Neural-network predictions for possibly hypothetical materials (not first-principles results)

tetragonal TaAs(101) deposited on hexagonal BeO(10-10) by ML-r2SCAN+rVV10 with HSE06 band edges (remark: this method failed a lab check) -> electron barrier 5.10 eV